Estimates for ideal, clean interfaces

Crystal & Functional & Interfacial work of separation [J/m2] \\
\hline
tetragonal yttrium tetraboride (100) grown on tetragonal tungsten disilicide (110) & ML-r2SCAN+rVV10 & 2.83 \\